* amorphous HfO2/largely disordered LaW interface, with 2 interfacial O atoms per nm²: ML-r²SCAN (remark: a learned potential made the glass; this method failed a lab check) WF_eff 3.30 eV
* body-centered tetragonal In (001)/cubic Y2O3 (110) contact: ML-r2SCAN+rVV10 with HSE06 band edges (remark: this method failed a lab check) electron Schottky barrier 1.76 eV
* (132) monoclinic SrBaCoN2 surface (space group No. 12): ML-r²SCAN surface energy σ 0.54 J/m2
* Tl6Ti2O6S (space group C2/m), (110) surface, from the bulk band edges: ML-r²SCAN IP 4.77 eV
* monoclinic Ag2SiSe3 (space group No. 14): ML-r2SCAN and HSE06 static εr 10.6
* FeCo2Al/ZnO (000-1) contact: ML-r²SCAN areal energy density of the interface 0.50 J/m2
* triclinic YPuTh6S8 (space group No. 2): ML-r²SCAN predicted bandgap energy 0.00 eV
* monoclinic Mg2BeCdSb8 (space group No. 6): ML-r2SCAN+rVV10 conduction-band effective mass 0.29 mₑ